Estimated by a model fitted to DFT

estimated HSE06 run on 4H-SiC, Be at a site normally held by C and the Ag-on-Si substitution on neighbouring sites (remark: shallow levels aren't counted) finished: -2/-3 transition level relative to the CBM (downward) = 0.66 eV